Learned estimates of DFT results for possibly hypothetical materials (not calculations)

crystal; symmetry; system; method; result
Sc12N13; P63/m; -; ML-r2SCAN; G-modulus 112 GPa
MgCaO2; C2/m; -; ML-r2SCAN; electronic part of the relative permittivity at the r²SCAN level 3.3
TaNb2C2HS; P63/mmc; (10-13) surface; ML-r2SCAN; WF 4.1 eV
Ca3Zn5Ni3Ge6Pt6; I4/mmm; (100) facet; ML-r2SCAN; WF 4.1 eV